Estimates, from a fitted model

Columns: ML-estimated energy gap [electron volts]; ML-estimated Young's modulus [gigapascals]; ML-estimated polycrystalline bulk modulus [GPa]; ML-estimated indentation hardness [gigapascals]; ML-estimated Debye temperature [K]
Sr₃Al₂Se₅Cl₂: 3.33 47.3 37 2.04 227
GaAgGe2.4Si0.6Se8: 2.14 44.4 34 2.99 200
NaYb(PTe₃)₂: 0.65 28.8 26 1.55 144
Cd0.926Al0.066Te0.9778S0.0302: 1.58 38.6 42 0.90 162
trigonal EuCa₂Bi₂ (P-3m1, no. 164): 0.59 53 33 1.70 183
Ca2Si0.5Ge0.5: 1.14 57 40 2.44 335
Cs₂MgMo₂N₂O₁₃: 3.48 38.8 30 2.02 251
Sn₀.₆₉Pb₀.₃₁O₂: 2.60 208 180 9.2 450
Ba3InB3S9: 3.09 41.8 33 2.32 236
monoclinic Sn₀.₀₈W₀.₉₂Se₃ (P2₁/c, no. 14): 1.00 37.9 26 1.87 162
Ga₀.₉Sb₁.₁Se₀.₁₅: 0.60 73 55 3.86 251
NaBiSe₁.₆S₀.₄: 0.71 51 39 0.92 206
Rb6GaInSb4: 0.91 20.6 17 1.31 141
In₂P₂Pt₃Se₁₁: 1.50 41.4 33 2.13 176
NdP₂BiO₈: 4.42 114 90 5.2 389
CuCdGaSe₃: 1.71 62 61 2.32 224
Mn₀.₈Pt₀.₂Cl₂: 3.29 30.5 24 1.35 204
Zn₀.₆₁Cd₀.₃₉Te: 1.94 51 46 0.96 192
orthorhombic GdPSe₂O₈ (Aem2, no. 39): 5.52 82 61 4.27 347
BaPtS₃: 1.39 43.9 43 2.32 197
tetragonal Sr₂SiO₃F₂ (P4/nmm, no. 129): 6.83 102 78 4.74 427
Ga₃Ru₂Br₁₅: 2.08 17.0 11 1.24 131
Ba2Ti4O9F2: 3.20 149 110 6.1 447
Al₀.₇₄Ga₀.₂₆AgTe₂: 1.90 46.2 43 1.92 184
Cu₂CdGe₀.₉₅Sn₀.₀₅Se₄: 1.22 63 64 2.43 235
GdLuO₃: 5.77 200 150 7.8 394
Ce₂Hf₇Cl₂Se₁₇: 0.97 57 41 2.62 197
K1.95Na0.05LiYCl6: 6.96 27.8 21 0.79 236
Bi0.19Sb1.81Te3: 0.22 48.2 37 0.58 165
KPrCdSe3 (Cmcm): 2.43 40.5 28 1.34 184
Ni₀.₉₇Zn₀.₀₃O: 3.84 228 190 6.0 592
CsScSe₂: 2.38 62 42 1.92 226